{"formula": "YScO3/PbSnO3 on LaScO3(001)", "xc": "an ML model of a dielectric-dependent hybrid+SOC", "remark": "this method failed a lab check", "valence-band edge of YScO3 above that of PbSnO3 [eV]": -0.5}
{"formula": "CaZr0.5Hf0.5O3/BaSnO3 on BaTiO3(001)", "xc": "an ML model of a dielectric-dependent hybrid+SOC", "remark": "this method failed a lab check", "conduction-band edge of BaSnO3 above that of CaZr0.5Hf0.5O3 [eV]": -3.1}
{"formula": "P2Se5", "sg": "P4/n", "case": "neutral Se vacancy, Se-rich", "xc": "ML-r2SCAN meta-GGA", "E_f [eV]": 0.7}
{"formula": "Tl2PbPuS4", "sg": "P2/m", "xc": "ML-r2SCAN+rVV10", "mh [m0]": 0.6}
{"formula": "Zn27O26S", "sg": "F-43m, no. 216", "xc": "ML-HSE06 hybrid DFT", "estimated bandgap energy [eV]": 2.3}
{"formula": "junction between Hg0.25Cd0.75Te and Cd0.6875Mg0.3125Te, (001) orientation, at the in-plane lattice constant of CdTe", "xc": "ML-HSE06+SOC", "remark": "this method failed a lab check", "conduction-band edge of Cd0.6875Mg0.3125Te above that of Hg0.25Cd0.75Te [eV]": 0.6}
{"formula": "Cu5AgZn2", "sg": "Amm2, no. 38", "xc": "ML-r2SCAN meta-GGA", "bulk modulus B0 [GPa]": 139}
{"formula": "amorphous Si85Ti15 oxynitride with 43% N", "xc": "ML-r2SCAN with HSE06's shift", "remark": "a learned potential made the glass; this method failed a lab check", "estimated band gap energy by the Tauc method [eV]": 3.6}
{"formula": "Mn2Zn6NiPt6Rh", "sg": "Cmm2, no. 35", "xc": "ML-r2SCAN meta-GGA", "rigidity modulus [GPa]": 70}
{"formula": "V6ZnGa(010) surface", "sg": "Amm2, no. 38", "xc": "an ML model of the study of adsorption in HSE06 (starting from r2SCAN's structures)", "HSE06 adsorption energy of S [eV]": -3.4}
{"formula": "junction between InSb0.4375P0.5625 and Zn0.4375Cd0.5625S0.5Te0.5, (001) orientation, at the in-plane lattice constant of InP", "xc": "ML-HSE06+SOC", "remark": "this method failed a lab check", "conduction-band edge of Zn0.4375Cd0.5625S0.5Te0.5 above that of InSb0.4375P0.5625 [eV]": 0.2}
{"formula": "LiPaCl6", "sg": "C2/m, no. 12", "xc": "ML-r2SCAN+rVV10", "estimated bandgap energy [eV]": 2.7}